The following values are all machine-learning estimates of the named functional's results, rather than calculations or measurements. Some random noise has been added.

The ML-DFT-HSE06 number for the interstitial binding energy (relative to the existing neutral cluster and a distant neutral interstitial, positive if bound) of the defect in α-Ge made by adding a single lithium interstitial to a monovacancy with two P substituted in its first shell is 2.4 eV.
Entry for a monovacancy with three In substituted in its first shell in α-Ge after capturing an interstitial platinum atom (remark: all defects neutral): ML-DFT-HSE06 incremental interstitial binding energy = 1.95 eV.
Q: What is the ML-r²SCAN+rVV10 relaxed separation work (lower of the values for leaving the impurity on the film or on the substrate) for La2O3(0001) coated with Mo(110), with 13.1 titanium atoms per square nanometre at the boundary (remark: this method failed a lab check: a work of adhesion's change between two substrates)? A: 2.3 J/m2.
Applied to the N_Si substitutional defect at the interface that Si(110) forms with Pt7Cu (remark: an idealized interface), ML-DFT-r2SCAN gives the segregation energy (dopant energy at the best interface site minus that inside the semiconductor) as -3.0 eV.
The ML-DFT-r2SCAN prediction for the work of separation (relaxed separated slabs minus the joined interface, per unit area, with the impurity on its preferred side) of RuO2(100) covered first with oxygen at 4.1 atoms per nm² and then with CuPd(110) (remark: not checked against measurements) is 1.6 J/m2.
